Every entry in this file is a machine-learned estimate of what the listed functional would return, not a calculated or measured result. Some random noise has been added.

With the ML-estimated r2SCAN functional, the interface segregation energy (referenced to the dopant inside the semiconductor, negative if the best interface site attracts it) for interstitial W at the interface of Si(001) with an overlayer of amorphous Al0.6Nd0.4O1.5 (remark: an idealized interface; a learned potential made the glass) works out to about -0.44 eV.
In the ML-estimated r2SCAN description of an interface between BaGe and Si(111) containing As occupying one Si site (remark: an idealized interface), the bulk-to-interface transfer energy (dopant energy at the best interface site minus that in the semiconductor) is -1.86 eV.
ML-estimated r2SCAN predicts the energy of segregation (dopant at the optimal interface site minus dopant in the semiconductor) for the Bi-on-Si substitution at the interface between Rh and SiGe(001) (remark: an idealized interface) to be -1.00 eV.
Applied to Bi at a site normally held by Ge sitting between the ZrC film and the Ge(110) surface (remark: an idealized interface), ML-estimated r2SCAN gives the interface segregation energy (lowest-energy interface site minus semiconductor bulk site) as -0.9 eV.
In the case of one Be atom in place of a host Si atom at the Si(111) face beneath a layer of ZrGe (remark: an idealized interface), the segregation energy (final minus initial energy as the dopant leaves the semiconductor interior for the best interface site) from ML-estimated r2SCAN is about -2.4 eV.
For reference, the ML-estimated r2SCAN solute segregation energy (energy with the dopant at its preferred interface site less that with it in the semiconductor) for substitutional S on the Ge site in the interfacial region of Zr5Ge3 (Mn5Si3 type)/Ge(111) (remark: an idealized interface) is -3.7 eV.
For reference, the ML-estimated r2SCAN minimum segregation energy (interface minus semiconductor interior, at the most favourable site) for a substitutional Te atom in the interfacial region of LaSi/SiGe(001) (remark: an idealized interface) is about -2.66 eV.
At the ML-estimated r2SCAN level, the segregation energy (energy change on moving the dopant from inside the semiconductor to its most stable interface site) for Se substituting for Si at the interface of Si(001) with an overlayer of Zr3Ga2 (remark: an idealized interface) is -2.9 eV.
